Estimates for ideal, clean interfaces

| Formula | Theory | Remark | Work of separation [J/m^2] |
|---|---|---|---|
| Pt(001) on a SrVO₃(110) substrate | ML-predicted r2SCAN+rVV10 | this method has passed no lab check, and failed one on pairs that react | 1.47 |
| Li(110) on WSi2(101) (molybdenum disilicide structure) | ML-predicted r2SCAN+rVV10 | this method has passed no lab check, and failed one on pairs that react | 2.28 |
| LaSn₃(111) on top of Se(10-10) | ML-predicted r2SCAN+rVV10 | this method failed a lab check: work of separation | 0.95 |
| Pt₂Si₃(0001) on top of hexagonal MoTe₂(0001) | ML-predicted r2SCAN+rVV10 | this method failed a lab check: work of separation | 0.68 |
| NiTe₂(0001) on top of Sr₂Sn(001) | ML-predicted r2SCAN+rVV10 | this method failed a lab check: work of separation | 1.15 |
| Cmcm YGe(001) on P63/mmc Zr2InN(0001) | ML-predicted r2SCAN+rVV10 | - | 2.7 |
| Tb₂O₂Te(101) on top of CaGeN₂(110) | ML-predicted r2SCAN+rVV10 | - | 1.39 |
| monoclinic MoO₂(10-1) on top of RbTbS₂(10-14) | ML-predicted r2SCAN+rVV10 | this method failed a lab check: work of separation | 0.56 |